ML-r²SCAN+rVV10 predicts that amorphous Se35Ge30Te35 (remark: a learned potential made the glass) has a density of 4.85 g/cm³.

ML-r²SCAN+rVV10 gives amorphous Fe52Ga48 oxynitride with 50% N (remark: a learned potential made the glass) a density of 5.21 g/cm³.

ML-r²SCAN+rVV10 gives amorphous Ta50Si35Sr15 oxide (remark: a learned potential made the glass) a density of 5.49 g/cm³.

ML-r2SCAN gives amorphous lanthanum-tantalum-boron (25 at.% La, 15 at.% Ta and 60 at.% B) (remark: a learned potential made the glass) a density of 7.39 g/cm³.